Calculated results with some random noise added

{"compound": "SnO", "space_group": "P4/nmm", "system": "Be_i diffusion, tetragonal, doubly positive", "method": "approximate HSE06 hybrid DFT", "migration barrier within the (0 0 1) plane [eV]": 1.25}
{"compound": "ZnGaInO4", "space_group": "P2/m", "system": "Ar_i diffusion, ordered crystalline, net charge 0", "method": "approximate r2SCAN meta-GGA", "migration barrier height along [0 1 0] [eV]": 0.94}